# Approximate values from a learned model for known or invented materials (not simulated directly)

| Compound | Symmetry | System | Method | Remark | Result |
|---|---|---|---|---|---|
| MgCdSe₂ | Pmc2₁, #26 | Cd on the Se site (CdSe) | ML-hybrid DFT (HSE06) | further charges may be stable | transition level above valence band (+1/0) 1.93 eV |
| ZnO(101̄0) covered by ZrVSi | - | - | ML-r2SCAN with HSE06 band edges | this method failed a lab check | electron barrier -0.20 eV |
| Sr₂La₂₄Mg₃Al | I4̄m2, #119 | - | ML-DFT (r2SCAN) | - | plasma frequency 1.57 eV |
| K2CaSnTe4 | I-42m | - | ML-r2SCAN+rVV10 | - | predicted band gap 1.30 eV |
| GaF3 | P-421m | (110) surface, from the bulk band edges | ML-DFT (r2SCAN) | - | ionization potential 11.50 eV |
| AgTl(SO₄)₂ | C2/m, #12 | - | ML-r2SCAN+rVV10 | - | bulk modulus 44.4 GPa |
| Cs2YBiP4Se14 | I-42d | - | ML-r2SCAN+rVV10 | - | hole mass 3.02 m_e |
| ScNbO₄ (scandium niobate) | I4₁md, #109 | neutral O vacancy defect (VO), O-rich regime | ML-DFT (r2SCAN) | - | formation energy 6.10 eV |
| Hf7ZrO16 | P-1 | Ta on Zr's site | ML-DD-RSH-CAM | further charges may be stable | transition level above valence band (+1/0) 5.00 eV |
| Sr₁₁V₆Mo₂O₂₉ | C2/c, #15 | Gd incorporated on the Sr sublattice (Gd_Sr), at the defect's most favorable μ limit | ML-r2SCAN with HSE06 band edges | further charges may be stable | formation energy with Fermi level in mid gap -0.19 eV |
| SiSeTe | C2/m, #12 | Al incorporated on the Si sublattice (AlSi), at the defect's most favorable μ limit | ML-r2SCAN+rVV10 with HSE06 band edges | further charges may be stable | formation energy with Fermi level in mid gap 0.26 eV |
| TaPO₅ | Cmcm, #63 | (110) facet | an ML model of the study of adsorption in HSE06+D4 (starting from r2SCAN's structures) | - | adsorption energy of OH by HSE06+D4 2.25 eV |
| BaS₃ (barium trisulfide) | P4̄2₁m, #113 | H interstitial defect (Hᵢ) | ML-hybrid DFT (HSE06) | further charges may be stable | transition level above valence band (+1/0) 0.88 eV |
| InAl₂TiO₆ | P1̄, #2 | - | ML-hybrid DFT (HSE06) | - | predicted band gap 2.64 eV |
| β-Al0.75In0.25GaO3/β-Al1.5In0.5O3 on β-Al0.75In0.25GaO3(010) | - | - | an ML model of a dielectric-dependent hybrid + spin-orbit coupling | this method failed a lab check | hole barrier from the first layer into the second 0.26 eV |
| 6H-SiC(0001̄) covered by ZrH | - | - | ML-r2SCAN with HSE06 band edges | this method failed a lab check | electron barrier 1.26 eV |
| ZrMnO₄ | P2/c, #13 | - | ML-DFT (r2SCAN) | - | predicted band gap 2.07 eV |
| amorphous Ga₁₅Ge₂₈As₁₇Se₆S₃₄ | - | - | an ML model of a learned potential | - | density 4.02 g/cm³ |
| ScAlGaFeN₄ | I4/mmm, #139 | - | ML-DFT (r2SCAN) | - | shear modulus 147 GPa |
| Mg₃Hf₂S₅ | P6₃/mmc, #194 | - | ML-DFT (r2SCAN) | - | bulk modulus 105 GPa |
| Ba₁₃Sc₃Ge₃Ir₂Au₂ | Cmcm, #63 | - | ML-DFT (r2SCAN) | - | plasma frequency 1.21 eV |
| amorphous Si₂₆As₁₅Se₃₁S₂₈ | - | - | an ML model of a learned potential | - | density 2.69 g/cm³ |
| Sr₂AlTaO₆ (strontium aluminum tantalate) | Fm3̄m, #225 | Y incorporated on the Sr sublattice (YSr) | an ML model of the study of a defect (r2SCAN, against HSE06's band edges, with one trapped carrier's self-interaction removed) | further charges may be stable | defect's formation energy in mid-gap, under the growth that favours it -0.49 eV |
| interface between Ta(110) and Nb₂O₅(110) | - | - | ML-r2SCAN+rVV10 | this method failed a lab check | work of separation 2.66 J/m² |